Surrogate-model predictions

- Cu(001) on ZrSi(111) (FeB structure): ML-estimated r²SCAN+rVV10 (remark: this method has passed no lab check, and failed one on pairs that react) interface separation energy 2.87 J m-2